ML estimates.

[ML-r²SCAN+rVV10] Ir₂TeBr₃ [P3m1]: heat of formation = -0.25 eV per atom
[ML-r²SCAN] RuBa₂O₆ [Amm2]: heat of formation = -1.84 eV per atom
[ML-r²SCAN] Cu₂Ni₃La [Cmmm]: heat of formation = -0.21 eV per atom
[ML-r²SCAN] Li₂B₂Se₅ [C2/c]: heat of formation = -0.58 eV per atom